Cs7RbTcF12 in P4122 | ML-r²SCAN | electron band mass: 19.0 mₑ
bilayer InGeTe3 | ML-r2SCAN+rVV10 (remark: this method failed a lab check) | interlayer separation energy: 0.264 J/m^2
Cu2Si2Ni3RuRh2 in P-3m1, (01-12) surface | ML-r²SCAN | γ_surf: 2.02 J/m^2
SrSeRhO6 in P312 | ML-r²SCAN (remark: without LO-TO splitting) | highest optical phonon frequency at Γ: 697 1/cm
a-Ti21.6Pb17.6O60.8 | ML-r2SCAN with HSE06's shift (remark: a learned potential made the glass; this method failed a lab check) | estimated optical band gap Eg from the Tauc plot: 3.53 eV
cubic Nb3Hf3N in Fd-3m, cubic | ML-LDA | shear modulus G: 54 GPa
cubic Mg in Fd-3m, cubic, dilute solid solution of silicon | ML-r²SCAN | solution energy E_sol (elemental solute reference): 0.03 eV
triclinic WO3 in P-1, triclinic, substitutional sulfur impurity at the oxygen site | ML-r2SCAN with HSE06 band edges (remark: further charges may be stable) | charge-state transition level (+/0) referenced to the VBM: 2.24 eV
tetragonal LiK7Te in P4/nmm, tetragonal | ML-LDA | B0: 8.2 GPa
monoclinic Ti5K8Cs12Se20 in P21/c, monoclinic | ML-r2SCAN+rVV10 | hole effective mass mh*: 14.8 mₑ
monoclinic Cr2HgSe4(010) slab in C2/m, monoclinic | ML-r²SCAN | γ_surf: 0.52 J/m^2
rhombohedral Mg3GeN3 in R-3, rhombohedral | ML-HSE06 | high-frequency dielectric constant: 5.33
tetragonal Au2Mo6Cu5In3Ho4O40(103) slab in P4/nmm, tetragonal | ML-r²SCAN | γ_surf: 0.81 J/m^2
monoclinic In3YS6 in P21/m, monoclinic, T/K = 300 | ML-r2SCAN+rVV10 | monoisotopic lattice thermal conductivity: 1.55 W/m·K
tetragonal Fe2AuAgBa in I-4m2, tetragonal | ML-r²SCAN | shear modulus G: 19.8 GPa
Bi3SbS6 in Cmc21 | ML-HSE06 | high-frequency dielectric constant: 11.4